Machine-learning estimates, not calculations

Within ML-predicted r2SCAN+rVV10, Ba<sub>4</sub>Sb<sub>2</sub>O(101) [I4/mmm] on a RbSmS<sub>2</sub>(10-14) [R-3m] substrate is found to have an ideal work of separation of 0.62 J m-2. ZrIr<sub>3</sub>(111) [Pm-3m] on a NdCd(111) [Pm-3m] substrate was studied in ML-predicted r2SCAN+rVV10, where its ideal work of separation equals 3.72 J m-2. CdCN<sub>2</sub>(01-12) [R-3m] on a KBr(110) [Fm-3m] substrate was studied in ML-predicted r2SCAN+rVV10, where its ideal work of separation equals 0.36 J m-2. Within ML-predicted r2SCAN+rVV10, an AgMg(110) coating on ZrC(110) (remark: this method has passed no lab check, and failed one on pairs that react) is found to have an ideal work of separation of 2.49 J m-2. Ti<sub>3</sub>AlC<sub>2</sub>(0001) [P6<sub>3</sub>/mmc] on a SrO(100) [Fm-3m] substrate was studied in ML-predicted r2SCAN+rVV10 (remark: this method failed a lab check: work of separation), where its ideal work of separation equals 0.87 J m-2. Within ML-predicted r2SCAN+rVV10, TiAl(110) [P4/mmm] on a Pt<sub>3</sub>Te<sub>4</sub>(0001) [R-3m] substrate is found to have an ideal work of separation of 1.49 J m-2. an Au(111) coating on Ti-terminated Ti<sub>2</sub>AlC(0001) was studied in ML-predicted r2SCAN+rVV10 (remark: this method has passed no lab check, and failed one on pairs that react), where its ideal work of separation equals 4.29 J m-2. W<sub>2</sub>C(101) [Pbcn] on a RuO<sub>2</sub>(100) [P4<sub>2</sub>/mnm] substrate was studied in ML-predicted r2SCAN+rVV10, where its ideal work of separation equals 4.21 J m-2. LaMg(100) [Pm-3m] on a PrCd(110) [Pm-3m] substrate was studied in ML-predicted r2SCAN+rVV10, where its ideal work of separation equals 1.63 J m-2. Within ML-predicted r2SCAN+rVV10, P-3m1 PdTe2(0001) on Cmcm ZrSi2(021) is found to have an ideal work of separation of 1.11 J m-2. Cr(110) on PbO(001) (litharge structure) was studied in ML-predicted r2SCAN+rVV10 (remark: this method failed a lab check: a work of adhesion's change between two substrates), where its ideal work of separation equals 0.82 J m-2. F-43m NiMnSb(110) on P-43m Cu3NbSe4(110) was studied in ML-predicted r2SCAN+rVV10 (remark: this method failed a lab check: work of separation), where its ideal work of separation equals 1.29 J m-2.